Estimates for ideal, clean interfaces

- LuMg(110)/cubic CuI(110): estimated r2SCAN+rVV10 (remark: this method failed a lab check: work of separation) work of separation 1.5 J/m2
- Im-3m W(110) on Fd-3m Ge(100): estimated r2SCAN+rVV10 (remark: this method failed a lab check: work of separation) work of separation 2.78 J/m2